compound & symmetry & case & method & enthalpy of dissolution of the solute from its elemental form [eV] \\
\hline
body-centered tetragonal indium & - & Ag at infinite dilution & ML-r2SCAN meta-GGA & 0.30 \\
Ti & P63/mmc & dilute Zn solute & ML-r2SCAN meta-GGA & -0.25 \\
rhombohedral Sb (antimony) & R-3m, no. 166 & Al at infinite dilution & ML-r2SCAN+rVV10 & 0.34 \\
fcc silver & - & Rh at infinite dilution & ML-r2SCAN meta-GGA & 0.75 \\
Hf & P63/mmc & dilute Rh solute & ML-r2SCAN meta-GGA & -0.20 \\
cubic Mn (manganese) & Im-3m, no. 229 & La at infinite dilution & ML-r2SCAN meta-GGA & 2.37 \\
bcc tantalum & - & Y at infinite dilution & ML-r2SCAN meta-GGA & 2.10 \\